## KSb5S8 [C2/m]
ML-r²SCAN results
remark: without LO-TO splitting
top zone-centre optical mode: 349 cm^-1

## ZnHgAl4Se8 [C2]
ML-r²SCAN results
remark: without LO-TO splitting
top zone-centre optical mode: 390 cm^-1

## Na3AlH6 [P21/c]
ML-r²SCAN results
remark: without LO-TO splitting
top zone-centre optical mode: 1601 cm^-1

## CsUTeO6 [P1]
ML-r²SCAN results
remark: without LO-TO splitting
top zone-centre optical mode: 796 cm^-1

## Ba(SCN)Cl [P21/m]
ML-r²SCAN results
remark: without LO-TO splitting
top zone-centre optical mode: 2148 cm^-1

## BaCaMgWO6 [P1]
ML-r²SCAN results
remark: without LO-TO splitting
top zone-centre optical mode: 846 cm^-1

## CaAuScTe2Se [Cmcm]
ML-r²SCAN results
remark: without LO-TO splitting
top zone-centre optical mode: 213 cm^-1

## Ag2BiAlO4 [Pmn21]
ML-r²SCAN results
remark: without LO-TO splitting
top zone-centre optical mode: 768 cm^-1

## Sr2EuNbO6 [P-1]
ML-r²SCAN results
remark: without LO-TO splitting
top zone-centre optical mode: 766 cm^-1

## K3CuO [Pm-3m]
ML-r²SCAN+rVV10 results
remark: without LO-TO splitting
top zone-centre optical mode: 347 cm^-1

## Sr5Br8F2 [P4/n]
ML-r²SCAN+rVV10 results
remark: without LO-TO splitting
top zone-centre optical mode: 270 cm^-1

## CuVO4 [Imma]
ML-r²SCAN results
remark: without LO-TO splitting
top zone-centre optical mode: 917 cm^-1

## TiSiGeSb2S9 [I41/acd]
ML-r²SCAN+rVV10 results
remark: without LO-TO splitting
top zone-centre optical mode: 540 cm^-1

## C4H6CuO6 [P21/c]
ML-r²SCAN+U+rVV10 results
remark: without LO-TO splitting
top zone-centre optical mode: 3263 cm^-1

## YNd4Fe5O15 [P1]
ML-r²SCAN+U results
remark: without LO-TO splitting
top zone-centre optical mode: 675 cm^-1

## Ir25Sn9 [P-3]
ML-r²SCAN results
remark: without LO-TO splitting
top zone-centre optical mode: 228 cm^-1

## K5Mn2AlF12 [P-1]
ML-r²SCAN+U results
remark: without LO-TO splitting
top zone-centre optical mode: 603 cm^-1

## K2Hg3I8·H2O [Cm]
ML-r²SCAN+rVV10 results
remark: without LO-TO splitting
top zone-centre optical mode: 3146 cm^-1

## Cu8W3SO20 [Pm]
ML-r²SCAN results
remark: without LO-TO splitting
top zone-centre optical mode: 1094 cm^-1

## Ca2Cu17 [R-3m]
ML-r²SCAN results
remark: without LO-TO splitting
top zone-centre optical mode: 286 cm^-1

## Rh(MoO4)2 [C2/m]
ML-r²SCAN+rVV10 results
remark: without LO-TO splitting
top zone-centre optical mode: 986 cm^-1

## Zn12Mo3WN16 [P-43m]
ML-r²SCAN results
remark: without LO-TO splitting
top zone-centre optical mode: 867 cm^-1

## Sr2CuZnO2Se2 [P3m1]
ML-r²SCAN results
remark: without LO-TO splitting
top zone-centre optical mode: 582 cm^-1

## YNiAg [P-62m]
ML-r²SCAN results
remark: without LO-TO splitting
top zone-centre optical mode: 203 cm^-1

## La2MgZrSeO8 [P-1]
ML-r²SCAN results
remark: without LO-TO splitting
top zone-centre optical mode: 733 cm^-1

## Y3Au2 [R-3]
ML-r²SCAN results
remark: without LO-TO splitting
top zone-centre optical mode: 164 cm^-1

## Na15W4O20 [Pc]
ML-HSE results
remark: without LO-TO splitting
top zone-centre optical mode: 894 cm^-1

## Mn2CoSiMo9O28 [Cm]
ML-r²SCAN+U results
remark: without LO-TO splitting
top zone-centre optical mode: 958 cm^-1

## Tl7Fe6GeS16 [R-3m]
ML-r²SCAN+rVV10 results
remark: without LO-TO splitting
top zone-centre optical mode: 380 cm^-1

## Ca2MnPd2O8 [P63mc]
ML-r²SCAN+U results
remark: without LO-TO splitting
top zone-centre optical mode: 665 cm^-1

## Si2H5CdN3O5S [P-1]
ML-r²SCAN+rVV10 results
remark: without LO-TO splitting
top zone-centre optical mode: 3603 cm^-1

## Ba4TeSe3 [P2/c]
ML-r²SCAN+rVV10 results
remark: without LO-TO splitting
top zone-centre optical mode: 141 cm^-1